rhombohedral Ag1 La3 Pt8 (R3m); ML-r2SCAN meta-GGA; highest plasma frequency 3.6 eV
monoclinic Co2 Pt2 Rh1 (C2/m); ML-r2SCAN meta-GGA; highest plasma frequency 5.6 eV
tetragonal Ba1 In1 Sr2 (P4mm); ML-r2SCAN meta-GGA; highest plasma frequency 2.7 eV
Ca6PN2 (C2/m); ML-r2SCAN+rVV10; highest plasma frequency 2.4 eV
orthorhombic Sn1 Zr1 (Cmcm); ML-r2SCAN meta-GGA; highest plasma frequency 3.0 eV
Pr2CuNiAg2As4 (Cm); ML-r2SCAN meta-GGA; highest plasma frequency 4.0 eV
orthorhombic Cr1 Er1 N4 Ti2 (Pmmn); ML-r2SCAN meta-GGA; highest plasma frequency 2.7 eV
orthorhombic Cu4 Mg4 Y3 (Immm); ML-r2SCAN meta-GGA; highest plasma frequency 4.7 eV
Rh2SrAl (P4/mmm); ML-r2SCAN meta-GGA; highest plasma frequency 5.5 eV
rhombohedral Ba1 Gd1 In2 O6 (R32); ML-r2SCAN+U; highest plasma frequency 1.3 eV
monoclinic Ba1 Cr1 Cs1 S4 (P21/m); ML-r2SCAN+rVV10; highest plasma frequency 1.1 eV
monoclinic Au1 Si2 Sr1 (P21/m); ML-r2SCAN meta-GGA; highest plasma frequency 4.7 eV